Task: estimate the ML-r2SCAN and HSE06 result for Ca5Ti8Cu5Ge12O50 (P-4).
Answer: ε(0) 18.6

Q: What does ML-r2SCAN+U give for triclinic Ti2MnV8Zn2O21 (P-1)?
A: The ε(0) is 21.8.

Task: estimate the ML-r2SCAN meta-GGA result for monoclinic SmTbO4 (C2/c).
Answer: ε(0) 14.0

Q: What does ML-r2SCAN meta-GGA give for triclinic Cs2Li2SnO4 (P-1)?
A: The ε(0) is 9.8.